Estimated by a model fitted to DFT

ML-r2SCAN+rVV10 predicts that the Ga(100) (Cmce)/TaO2(100) (P4_2/mnm) interface has a work of interfacial separation of 0.46 J/m². ML-r2SCAN+rVV10 predicts that the Hf5Ge3(10-10) (P6_3/mcm)/ZnGeAs2(110) (I-42d) interface (remark: this method failed a lab check: work of separation) has a work of interfacial separation of 2.57 J/m². ML-r2SCAN+rVV10 predicts that the HoRh(110) (Pm-3m)/Cu15Si4(110) (I-43d) interface has a work of interfacial separation of 3.14 J/m². ML-r2SCAN+rVV10 gives the ZrN(100) (Fm-3m)/ScS(100) (Fm-3m) interface a work of interfacial separation of 1 J/m². ML-r2SCAN+rVV10 predicts that P63/mmc Ti3Al(10-10) on Cmce Ga(111) has a work of interfacial separation of 3.35 J/m². ML-r2SCAN+rVV10 gives the Ti8C5(0001) (R-3m)/LiO(0001) (P6_3/mmc) interface (remark: this method failed a lab check: work of separation) a work of interfacial separation of 10.87 J/m². ML-r2SCAN+rVV10 gives the Nb2GaC(10-10) (P6_3/mmc)/Li3Sb(110) (Fm-3m) interface (remark: this method failed a lab check: work of separation) a work of interfacial separation of 1.18 J/m². ML-r2SCAN+rVV10 gives the YB2(11-20) (P6/mmm)/TiO2(101) (P4_2/mnm) interface (remark: this method failed a lab check: work of separation) a work of interfacial separation of 1.45 J/m².